Estimated by a model fitted to DFT

According to ML-predicted r²SCAN+rVV10, bcc V (100) on a hexagonal Sr (10-11) substrate has a work of interfacial separation of 1.47 J m⁻². According to ML-predicted r²SCAN+rVV10, cubic SrMg (100) on a bcc Cs (110) substrate has a work of interfacial separation of 0.49 J m⁻².